Approximate values from a learned model for materials that may not exist:

orthorhombic InS in Pnnm, Ru_In center / an ML model of the study of a defect (r2SCAN, against HSE06's band edges) (remark: further charges may be stable) / ΔHf of the defect at EF = E_VBM + Eg/2 in its most favorable growth limit 2.54 eV
Fm-3m Al(100) on P-3m1 Sm2O2Se(01-11) / ML-r2SCAN+rVV10 with HSE06 band edges (remark: this method failed a lab check; 4f levels left out) / φBn 0.82 eV
Ti2AlN(0001)/ScPtSb(110) interface / ML-r2SCAN+rVV10 (remark: this method failed a lab check) / work of separation per unit area 3.35 J/m2
amorphous Si32.5Ta3.2O46.9N17.4 / ML-HSE06 (remark: a learned potential made the glass) / estimated band gap including tail states 3.61 eV
Pb(001) on top of WO3(010) (monoclinic tungsten trioxide type) / ML-r2SCAN+rVV10 with HSE06 band edges / φBn 0.08 eV
amorphous Al33.6Hf6.4O53.4N6.6 / ML-r2SCAN+rVV10 (remark: a learned potential made the glass) / gravimetric density 4.51 g cm⁻³
amorphous arsenic-selenium-sulfur (14 at.% As, 5 at.% Se and 81 at.% S) / ML-r2SCAN with HSE06's shift (remark: a learned potential made the glass; this method failed a lab check) / estimated Tauc-plot optical bandgap 2.21 eV
tetragonal YSi2(101) on Na2Se(110), coincidence cell 2 / ML-r2SCAN+rVV10 with HSE06 band edges (remark: this method failed a lab check) / φBn 0.62 eV
orthorhombic CuIrZr in Cmcm / ML-r²SCAN / bulk modulus B0 188 GPa
monoclinic MgCu2GeTeSe3 in Cm / ML-GW (G0W0 from HSE06) / estimated energy band gap 1.09 eV
monoclinic Sn3HfO5 in C2/m, oxygen vacancy diffusion, ion charge: -2, path: the easiest / ML-HSE06 on a learned potential's paths / migration energy barrier 0.70 eV
Sb3Pb on amorphous HfSiO4 / ML-r²SCAN (remark: a learned potential made the glass) / rigid work of separation 0.20 J/m2